Approximate values from a learned model (not simulated directly).

Calculations on the MoGa–amorphous ZrO2 interface with ML-r2SCAN (remark: a learned potential made the glass; this method failed a lab check) yield a Φm,eff of 4.0 eV.
Calculations on crystalline Ta3AlN4 on amorphous HfSiO4 with 4.5 O/nm² between them with ML-r2SCAN (remark: a learned potential made the glass; this method failed a lab check) yield a Φm,eff of 4.7 eV.
With ML-r2SCAN, we obtain for the CoAg–amorphous SiO2 interface (remark: a learned potential made the glass; this method failed a lab check) a Φm,eff of 4.0 eV.
Calculations on the La3Cr–amorphous ZrO2 interface with ML-r2SCAN (remark: a learned potential made the glass; this method failed a lab check) yield a Φm,eff of 3.6 eV.
Calculations on the MoNi–amorphous Al2O3 interface with ML-r2SCAN (remark: a learned potential made the glass; this method failed a lab check) yield a Φm,eff of 4.3 eV.
Calculations on the HfLu–amorphous ZrO2 interface with ML-r2SCAN (remark: a learned potential made the glass; this method failed a lab check) yield a Φm,eff of 3.6 eV.
With ML-r2SCAN, we obtain for the YTa–amorphous Al2O3 interface (remark: a learned potential made the glass; this method failed a lab check) a Φm,eff of 3.4 eV.
With ML-r2SCAN, we obtain for Cr3Mg on amorphous HfO2 (remark: a learned potential made the glass; this method failed a lab check) a Φm,eff of 3.4 eV.
Calculations on the Ta3Sb–amorphous Al2O3 interface with ML-r2SCAN (remark: a learned potential made the glass; this method failed a lab check) yield a Φm,eff of 4.3 eV.
With ML-r2SCAN, we obtain for the In3W–amorphous SiO2 interface (remark: a learned potential made the glass; this method failed a lab check) a Φm,eff of 4.1 eV.
Calculations on the ReTi–amorphous SiO2 interface with ML-r2SCAN (remark: a learned potential made the glass; this method failed a lab check) yield a Φm,eff of 3.8 eV.
Calculations on the Sc3Ir–amorphous ZrO2 interface with ML-r2SCAN (remark: a learned potential made the glass; this method failed a lab check) yield a Φm,eff of 3.6 eV.